ML-r2SCAN+rVV10 predicts that lead tin sulfide (PbSn$_{3}$S$_{4}$) in Pm has a predicted smallest direct band-gap energy E$_{g}$,dir of 1.31 eV.

ML-r2SCAN gives La2Ni3ZnMn4 in P-4m2 a σ$_{abs}$/V for a small spherical nanoparticle in water at λ = 700–1350 nm of 4.94 μm²/μm³.

ML-r2SCAN with HSE06 band edges predicts that F$_{O}$ in LiBO$_{2}$ in I$\bar{4}$2d (at the defect's most favorable μ limit) (remark: further charges may be stable) has a ΔE$_{f}$(q = +1) with the Fermi energy at the VBM of -3.08 eV.

ML-r2SCANh gives lithium titanium tin oxide (LiTi$_{6}$Sn$_{2}$O$_{14}$) in Pnma a volumetric mass density of 4.49 g/cc.